RbCdAs [P213], Rb vacancy / ML-r²SCAN with HSE06 band edges (remark: further charges may be stable) / acceptor ionization energy (0/−): 0.06 eV
(10-14)-oriented USc6O12 surface [R-3] / ML-r²SCAN / surface energy per unit area: 1.20 J/m²
Al0.6875Ga0.3125As/Zn0.3125Mg0.6875S0.5Se0.5 on GaAs(110) / ML-HSE06 with spin–orbit coupling (remark: this method failed a lab check) / conduction-band edge of Zn0.3125Mg0.6875S0.5Se0.5 above that of Al0.6875Ga0.3125As: -0.12 eV
Na0.5K0.5SbO3/Sr0.5Ba0.5HfO3 interface on Ba0.5Sr0.5ZrO3(001) / an ML model of a dielectric-dependent hybrid with spin–orbit coupling (remark: this method failed a lab check) / valence-band edge of K0.5Na0.5SbO3 above that of Ba0.5Sr0.5HfO3: 0.18 eV